Estimates, from a fitted model

Table. ML-estimated C11 [GPa].
Tl1.91Cd0.09Mn2O7, 280
N2Mo, 485
Cs0.05Rb0.95MnF3, 115
PrB2Ru2C, 337
Ba3CdSb2O9 (#194), 179
MoC (molybdenum monocarbide), 618
EuTi0.81Nb0.19O3, 299
H1.99Cd0.01, 1.33
Gd0.59Sc0.41Cl3, 47.0
YFe2B2C, 315
ZnAu4 (#225), 177
Tb2Be6Ge3Rh2O18, 293
Ar0.9Pt0.1, 10.5
ScGa12, 103
Mn2.43Fe0.47Ca0.12Al1.98Te0.01Si2.99O12, 305
Tl3AsTe3 (#160), 27.5
Y0.8Hf0.2Al8Fe4, 258
Zr0.6V0.4, 125
Sc4Si3, 193
Sr3Tl2O6, 157
SeF6 (selenium hexafluoride), 8.9
PbF (lead monofluoride), 77
Li0.97As0.03, 15.4
Al0.95Sn0.05, 113